monoclinic Ni<sub>3</sub>Sb<sub>2</sub>O<sub>2</sub> in C2/m, No. 12 / ML-DFT (r2SCAN) / highest plasma frequency 4.5 eV
tetragonal Sc<sub>12</sub>ZnSi<sub>3</sub> in P4/mmm, No. 123 / ML-DFT (r2SCAN) / highest plasma frequency 2.4 eV
orthorhombic ZrNiPt in Cmcm, No. 63 / ML-DFT (r2SCAN) / highest plasma frequency 4.3 eV
tetragonal Al<sub>2</sub>FeAu<sub>9</sub> in P4/mmm, No. 123 / ML-DFT (r2SCAN) / highest plasma frequency 5.5 eV
orthorhombic Zr<sub>2</sub>Co<sub>2</sub>Ge in Cmmm, No. 65 / ML-DFT (r2SCAN) / highest plasma frequency 3.5 eV
trigonal Zr<sub>6</sub>Sc<sub>6</sub>Al in P-3m1, No. 164 / ML-DFT (r2SCAN) / highest plasma frequency 2.2 eV
tetragonal Sc<sub>4</sub>Mn<sub>9</sub>Ni<sub>6</sub>Sn<sub>6</sub>C<sub>6</sub> in P4/nmm, No. 129 / ML-DFT (r2SCAN) / highest plasma frequency 2.2 eV
monoclinic La<sub>2</sub>ZrTi<sub>4</sub>Pt<sub>5</sub> in Pm, No. 6 / ML-DFT (r2SCAN) / highest plasma frequency 2.8 eV
tetragonal Ti<sub>2</sub>CuSn<sub>2</sub> in P4/mbm, No. 127 / ML-DFT (r2SCAN) / highest plasma frequency 2.6 eV
orthorhombic YNiLi<sub>2</sub>Zn in Imm2, No. 44 / ML-DFT (r2SCAN) / highest plasma frequency 5.5 eV
La3WRu3 in Cmcm / ML-DFT (r2SCAN) / highest plasma frequency 3.3 eV
orthorhombic Cd<sub>3</sub>Mn<sub>4</sub>Y<sub>7</sub> in Cmcm, No. 63 / ML-DFT (r2SCAN) / highest plasma frequency 2.4 eV
Sr2Pd4In5 in Immm / ML-DFT (r2SCAN) / highest plasma frequency 4.8 eV
tetragonal TiCr<sub>2</sub>Mn<sub>3</sub> in P4/mmm, No. 123 / ML-DFT (r2SCAN) / highest plasma frequency 5.1 eV
Ta6MoPt in I4/mmm / ML-DFT (r2SCAN) / highest plasma frequency 5.1 eV
Ca3Cu4Sb6Pd2 in P4/nmm / ML-DFT (r2SCAN) / highest plasma frequency 4.9 eV
Ca3Ni2Co4 in C2/m / ML-DFT (r2SCAN) / highest plasma frequency 3.8 eV
Ca4FeRh in C2/m / ML-DFT (r2SCAN) / highest plasma frequency 2.5 eV
rhombohedral Co<sub>4</sub>GaGe<sub>3</sub> in R3, No. 146 / ML-DFT (r2SCAN) / highest plasma frequency 2.8 eV
orthorhombic CuTcSb<sub>5</sub>Pt<sub>4</sub> in Fmmm, No. 69 / ML-DFT (r2SCAN) / highest plasma frequency 4.1 eV
PtCu5Al6 in Immm / ML-DFT (r2SCAN) / highest plasma frequency 6.0 eV
orthorhombic La<sub>2</sub>IrPdGe<sub>4</sub> in Amm2, No. 38 / ML-DFT (r2SCAN) / highest plasma frequency 5.1 eV
triclinic BaIn<sub>3</sub> in P-1, No. 2 / ML-r2SCAN+rVV10 / highest plasma frequency 3.4 eV
orthorhombic Hf<sub>2</sub>Ti<sub>3</sub>Sn in Fmmm, No. 69 / ML-DFT (r2SCAN) / highest plasma frequency 1.9 eV